Learned estimates of DFT results for possibly hypothetical materials.

With ML-r2SCAN meta-GGA, we obtain for SrIn2Sn2 (space group No. 139) a reflectivity (633 nm) of 59.3 %.
Calculations on Sr2AgGaSe (space group P21/m) with ML-r2SCAN+rVV10 yield a visible light transmittance of a 10 nm film of 51.9 %.
Calculations on ordered Sn3Te2.4Se3.6P (space group No. 156) with ML-r2SCAN+rVV10 yield a root-mean-square Fermi velocity of 3.39 ×10⁵ m/s.
With ML-r2SCAN+rVV10, we obtain for Rb2MnP2Se6 (space group P21/c) a ΔE(VB1–VB2) of 0.002 eV.